ML estimates for materials that may not exist (not first-principles results):

- C₅H₁₁P₃Se (I4̄2d, tetragonal): ML-r2SCAN+rVV10 mh* (DOS) 11 m_0
- ordered K₂OsI₀.₂₅Br₁.₇₅Cl₄ (Pca2₁, orthorhombic): ML-r2SCAN+rVV10 mh* (DOS) 6 m_0